melt-quenched amorphous Sn0.67Al0.26Y0.07OxNy (N/(N+O) = 0.23) | ML-r²SCAN+rVV10 (remark: a learned potential made the glass) | E: 127 GPa
amorphous Ta57Al22Si17Sr4 oxide | ML-r²SCAN+rVV10 (remark: a learned potential made the glass) | E: 85 GPa
amorphous Se54Sn46 oxide | ML-r²SCAN+rVV10 (remark: a learned potential made the glass) | E: 58 GPa
amorphous P45Ge15Se40 | ML-r²SCAN+rVV10 (remark: a learned potential made the glass) | E: 21.2 GPa
melt-quenched amorphous S27Se22Si19Te32 | ML-r²SCAN+rVV10 (remark: a learned potential made the glass) | E: 14.4 GPa
melt-quenched amorphous Hf0.85Mg0.1Al0.05OxNy (N/(N+O) = 0.3) | ML-r²SCAN+rVV10 (remark: a learned potential made the glass) | E: 160 GPa
melt-quenched amorphous ZnO-TeO2 (40 mol% TeO2, balance ZnO) | ML-r²SCAN+rVV10 (remark: a learned potential made the glass) | E: 58 GPa
melt-quenched amorphous Hf0.85Ta0.15O2.075 | ML-r²SCAN+rVV10 (remark: a learned potential made the glass) | E: 144 GPa
melt-quenched amorphous Ga77H13Nb10 (2.281 g/cc) | ML-r²SCAN+rVV10 (remark: a learned potential made the glass) | E: 96 GPa
amorphous Mo75Nb13Co12 | ML-r²SCAN (remark: a learned potential made the glass; the modulus is about 15% above a fully relaxed glass's) | E: 156 GPa
melt-quenched amorphous Sb11Se47Te42 | ML-r²SCAN+rVV10 (remark: a learned potential made the glass) | E: 17.7 GPa
melt-quenched amorphous Bi2O3-SiO2-Nb2O5 (37.6 mol% Bi2O3 and 12.8 mol% Nb2O5, balance SiO2) | ML-r²SCAN+rVV10 (remark: a learned potential made the glass) | E: 57 GPa
melt-quenched amorphous S10Se52Si38 | ML-r²SCAN+rVV10 (remark: a learned potential made the glass) | E: 16.4 GPa
a-Ca14Co60Si16W10 | ML-r²SCAN (remark: a learned potential made the glass; the modulus is about 15% above a fully relaxed glass's) | E: 109 GPa
melt-quenched amorphous B0.41H0.41N0.18 (1.967 g/cc) | ML-r²SCAN+rVV10 (remark: a learned potential made the glass) | E: 166 GPa
melt-quenched amorphous SnO2-Ta2O5 (32.5 mol% Ta2O5, balance SnO2) | ML-r²SCAN+rVV10 (remark: a learned potential made the glass) | E: 109 GPa